Crystal & Space group & Functional & Result \\
\hline
Pd$_{3}$CuAs$_{8}$(2-1-13) surface & R-3 & an ML model of the study of adsorption in HSE06+D4 (starting from r²SCAN's structures) & HSE06-D4 adsorption energy of OH 0.09 eV \\
MgIn$_{6}$Ga$_{2}$Ni$_{6}$(11-21) surface & P-62m & ML-RPBE & COOH adsorption energy (RPBE) -0.89 eV \\